crystal  functional  remark  formation energy [eV/atom]
glassy SiO<sub>2</sub>-B<sub>2</sub>O<sub>3</sub>-P<sub>2</sub>O<sub>5</sub> (molar ratio 78.8:12.7:8.5)  ML-r2SCAN+rVV10  a learned potential made the glass  -2.78